Surrogate-model predictions (not simulated directly).

Formula & Symmetry & Case & Theory & Remark & Result \\
\hline
RhSi15Mo16 & Cm & - & ML-DFT-r2SCAN & - & modulus of elasticity in shear 119 GPa \\
HfTiO4 & I41/a & Hf migration by the interstitial mechanism, charge: 4, path: the easiest & ML-r2SCAN on a learned potential's paths & - & migration barrier Em 2.25 eV \\
Fm-3m BaF2(110) on P42/mnm TiO2(110), fit 4 & - & - & ML-r2SCAN+rVV10 & this method failed a lab check & work of separation 0.63 J m-2 \\
ScPt on Ga2AsSb(110) & - & - & ML-DFT-r2SCAN & - & interface energy 0.32 J m-2 \\
RbMg3I7 & C2/m & - & ML-r2SCAN+rVV10 & - & electron effective mass m* 0.43 m_e \\
Ca3CrN3 & P63/m & neutral N vacancy, N-rich & ML-DFT-PBEsol & - & ΔEf 3.01 eV \\
β-(InxGa1−x)2O3 (x = 0.125)/β-(InxGa1−x)2O3 (x = 0.25), pseudomorphic on β-AlIn0.25Ga0.75O3(010) & - & - & an ML model of a dielectric-dependent hybrid+SOC & this method failed a lab check & conduction-band offset (β-In0.5Ga1.5O3 minus β-In0.25Ga1.75O3) -0.27 eV \\
melt-quenched amorphous Sn–Si–As–Se (21 at.% Sn, 9 at.% Si, 33 at.% As and 37 at.% Se) & - & - & ML-r2SCAN+D3 & a learned potential made the glass & energy of formation -0.15 eV/atom \\
P31c Si3N4(10-10) on Pm-3m K3AuO(110) & - & - & ML-r2SCAN+rVV10 & this method failed a lab check & work of separation 2.15 J m-2 \\
Cs4Sc3TlF15 & P-1 & - & ML-GW (G₀W₀@HSE06) & - & predicted electronic band gap 5.26 eV \\
Ag3VSe3S & R3m & vanadium-site silicon (Si(V)) & ML-r2SCAN+rVV10 with HSE06 band edges & further charges may be stable & trap level Et − Ev (0/-1) 0.23 eV \\
Fe4Cu & Imma & - & ML-DFT-r2SCAN & - & predicted electronic band gap 0.00 eV \\
melt-quenched amorphous SiScAlTaOx (Si:Sc:Al:Ta = 53:32:12:3) & - & - & an ML model of a learned potential & - & density ρ 2.90 g/cm3 \\
TeTaMnRh & P4mm & - & ML-DFT-r2SCAN & - & modulus of elasticity in shear 34.4 GPa \\
tetraarsenic trisulfide & Pnma & - & ML-DFT-HSE06 & - & low-frequency dielectric constant 6.07 \\
melt-quenched amorphous Ge-Sc-O-N (cation ratio Ge:Sc = 91:9, N/(N+O) = 0.19) & - & - & ML-DFT-r2SCAN & a learned potential made the glass & energy of formation -1.87 eV/atom \\